Estimates, from a fitted model

Columns: ML-estimated volume per atom [Å³/atom]; ML-estimated formation enthalpy [eV/atom]
SrNd₅Ta₃O₁₆ | 13.8 -3.6
Na2ZnW3Cl22 | 27 -1.1
CeMnW₂O₈ | 12.8 -2.6
KWO₄ | 16.0 -2.2
Sm₆Fe₇Bi₂Ru₃O₂₇ | 12.2 -2.3
Y₂Zn₄Pt₃ | 17.9 -0.80
Zr3Ge3Cl2 | 19.3 -1.3
Rb₂CdAs₂O₇ | 16.2 -1.8
NaFeHSO5 | 10.9 -1.7
TiCu₂PtO₆ | 10.8 -1.5
BiH₆C₃N | 11.5 0.07
TiAuF6 (P-1) | 14.2 -2.5
Hf₅Ge₄ | 18.4 -0.79
NaCaF₃ | 13.8 -3.7
Na₂Ga₂GeSe₆ | 26 -0.8
RbZr₂P₃O₁₂ | 14.6 -3.1
SrLaVWO6 | 12.6 -2.9
Li3ScAs2O8 | 11.3 -2.4
CoPH5C2O4 | 9.9 -1.0
La₂Co₇B₃ | 12.6 -0.31
RbGa₁.₉₂Al₀.₀₈Au₃ | 22 -0.30
Cd₂As₈Se₃Br₂ | 26 -0.30
Ce₂K₅O₂₄RbTe₆ | 15.9 -1.9
TbIn₂Cu₂ | 19.7 -0.37